Values estimated by a neural network (not first-principles results):

Crystal	Space group	Method	Remark	Result
CdTe/CdMgTe (25% Cd) heterojunction, pseudomorphic on CdTe(110)	-	ML-HSE06 + spin-orbit coupling	this method failed a lab check	valence-band offset (CdTe minus Cd0.25Mg0.75Te) 0.48 eV
ScRuIn intermetallic	#139	ML-r²SCAN	-	predicted electronic band gap 0.00 eV